Predictions of a model fitted to DFT for possibly hypothetical materials (not simulated directly):

When AlMoO3 (space group C2/c) is calculated with ML-hybrid DFT (HSE06), the estimated bandgap energy is 3.08 eV.

When PaPd2Sn (space group #225) is calculated with ML-DFT (r2SCAN), the elastic shear modulus is 21.3 GPa.

We ran ML-DFT (r2SCAN) on Y5Sc5IrSe6 (space group P4mm) and found that its ω_p is 2.70 eV.

We ran ML-DFT (r2SCAN) on Cr2Pt5Rh (space group Immm) and found that its ω_p is 4.55 eV.